Calculated results with some random noise added

Calculations on the +3 state of interstitially diffusing Fe in polar orthorhombic HfO2 (unpaired electrons: 1) with approximate r2SCAN (remark: If the spin changes on the way, to 5 unpaired electrons, the barrier in r2SCAN could be as low as 2.20 eV; If the spin changes on the way, to 5 unpaired electrons, the barrier in HSE06 could be as low as 2.04 eV; If the spin changes on the way, to 3 unpaired electrons, the barrier in r2SCAN in the smaller cell could be as low as 2.30 eV) yield a migration barrier (along [0 0 1]) of 3.18 eV.